Surrogate-model predictions for possibly hypothetical materials (not first-principles results)

an ML model of a learned potential gives melt-quenched amorphous S0.74Ge0.17Sb0.09 a density of 2.69 g/cm³.
ML-r²SCAN+rVV10 gives tetragonal Ta6Ba4NaFrO20 (#99) a predicted band gap of 2.23 eV.
ML-r2SCAN predicts that tetragonal PdGeRuO6 (#102) has an electronic permittivity of 11.0.
ML-r²SCAN+rVV10 gives the Mo(111)/InSe monolayer contact a unrelaxed work of separation of 4.24 J/m².
ML-r²SCAN+rVV10 gives triclinic intermetallic NbSn2Bi (#2) a bulk modulus of 76 GPa.
ML-r2SCAN gives trigonal Cr2SnF8 (chromium tin fluoride) (#164) a hole mass of 6.9 m_e.
ML-r2SCAN predicts that melt-quenched amorphous Si0.69B0.17Mg0.08Al0.06O1.81 (remark: a learned potential made the glass) has a static dielectric constant of 4.24.
ML-r2SCAN gives a-Fe0.55Cr0.34B0.11 (remark: a learned potential made the glass) a formation energy of 0.23 eV/atom.
ML-r2SCAN predicts that the cubic Al6CBi2 (210) surface (#225) has a surface energy of 0.48 J/m2.
ML-r2SCAN predicts that orthorhombic MgCaPO3N (#62) has an electronic permittivity of 3.09.
ML-r2SCAN predicts that the tetragonal intermetallic TiRu2Ir5 (101) surface (#139) has a surface energy of 3.02 J/m2.
ML-r2SCAN gives a (100)-oriented surface of cubic Cu7SnS8 (copper tin sulfide) (#216) a surface energy of 0.51 J/m2.
ML-RPBE predicts that the cubic cobaltous oxide (100) surface (#225) has an adsorption energy of H by RPBE of 0.60 eV.
ML-r2SCAN gives a-Fe0.44Ni0.3P0.21C0.05 (remark: a learned potential made the glass; the modulus is about 15% above a fully relaxed glass's) a Young's modulus of 138 GPa.
ML-r²SCAN+rVV10 with HSE06 band edges predicts that the CaO(100) [Fm-3m]/Y2O3(110) [Ia-3] interface has a valence offset (film less substrate) of 0.52 eV.
ML-r²SCAN and PBEsol+U gives tetragonal CaMg2P2 (calcium magnesium phosphide) (#139) an electronic permittivity of 8.4.